{"compound": "SrTi3Zn8Pd", "space_group": "C2/c", "method": "ML-r2SCAN meta-GGA", "heat of formation [eV per atom]": -0.26}